Estimates, from a fitted model

# ML-estimated energy gap [eV]; ML-estimated formation enthalpy [eV/atom]
AgSrAsS3 (Cc): 2.15 -0.9
RbZr0.48W1.52O6: 3.52 -2.5
CoCl: 2.46 -0.71
Ag1.99Zn1.03Hf0.99Se3.94Te0.06: 1.71 -0.74
Sb0.25TeP0.75H: 1.20 0.02
Mg2VN3: 2.48 -1.1
Cu2.03Se3.99Si0.31Sn0.66Te0.01Zn1.04: 1.25 -0.49
SiAs2S7: 2.50 -0.32
Eu0.04Sr0.96Cl2: 6.47 -2.9
ordered K1.5Cs0.5WO4: 5.41 -2.3
Gd0.87Eu0.13H3O3: 5.46 -2.1
Ba1.6Mg0.4ScTaO6: 4.41 -3.5
MnAs2Ge: 0.85 -0.18
SrAlGeF0.1H0.9: 0.66 -0.64
CsBi3H6S2: 1.36 -0.17
Ga1.32Sb0.68Se0.3: 0.71 -0.32
Sc0.75Bi0.25DyTe3: 0.36 -1.3
HfBr4: 4.01 -1.6
BiI0.29Br0.71: 0.18 -0.44
CsEr7S11: 2.09 -2.3
Rb3Al2.7In0.3Ge7Se20: 2.33 -0.72
Al3AgBr10: 4.47 -1.2
Ca3Mn2In6Pb3S17: 1.59 -1.0
In4S2.7Te0.3: 1.01 -0.50